# Approximate values from a learned model for real and hypothetical materials (not first-principles results)

ML-r2SCAN+rVV10 run on a-(Al2O3)0.6(SiO2)0.224(SrO)0.176 (remark: a learned potential made the glass) finished: energy of formation from the elements = -3.21 eV per atom
ML-r2SCAN+rVV10 with HSE06 band edges run on monoclinic Bi2BaO4 (space group C2/m), F incorporated on the O sublattice (FO), at the allowed chemical potentials that minimize its formation energy (remark: further charges may be stable) finished: ΔHf (EF = E_VBM + Eg/2) = -0.05 eV
ML-HSE06 run on cubic Zn2Ba4SeSO12 (space group Fm-3m) finished: estimated energy band gap = 1.24 eV
ML-HSE06 run on Ba3Ag3SeS2F3 (space group I-4), S vacancy (remark: further charges may be stable) finished: E(+/0) - E_VBM = 0.76 eV
ML-r2SCAN run on monoclinic GaLu2Li2RbS6 (space group C2/m) finished: me* = 0.59 m₀
ML-r2SCAN run on monoclinic Hg3Sn3Cs6Te8Se4 (space group Pc), T/K = 300 finished: phonon thermal conductivity of the isotopically pure crystal = 0.240 W m⁻¹ K⁻¹
ML-r2SCAN with HSE06 band edges run on CrB on a H-terminated diamond(111) substrate (remark: this method failed a lab check) finished: n-SBH = 4.75 eV
ML-r2SCAN+U run on CaMn2F6 (space group Immm), neutral Mn vacancy, Mn-rich finished: E_f = 5.57 eV
ML-r2SCAN run on orthorhombic ZnAuYb (211) surface (space group Pnma) finished: surface energy σ = 1.04 J/m^2
ML-r2SCAN run on monoclinic Zr4ScN (100) surface (space group C2/c) finished: ΔE_H* (r2SCAN) = -1.31 eV
ML-r2SCAN run on monoclinic NiAgSe3 (space group C2/m) finished: unscreened plasma frequency = 1.99 eV
ML-r2SCAN+rVV10 run on rhombohedral VCoSe2 (space group R-3m) finished: G = 45.5 GPa
ML-r2SCAN run on a-(SiO2)0.592(La2O3)0.296(Al2O3)0.113 (remark: a learned potential made the glass) finished: estimated electronic band gap taking tail states into account = 4.49 eV
ML-DD-RSH-CAM run on tetragonal ZnGeP2 (space group I-42d), Sb incorporated on the Ge sublattice (SbGe) (remark: further charges may be stable) finished: E(0/-) - E_VBM = 1.85 eV
ML-RPBE run on monoclinic YAs2P3 (100) surface (space group P2_1/m) finished: DFT-RPBE OH adsorption energy = -0.33 eV
ML-r2SCAN with HSE06 band edges run on TiC on an AlGaN2(10-10) substrate (remark: this method failed a lab check) finished: n-SBH = 1.48 eV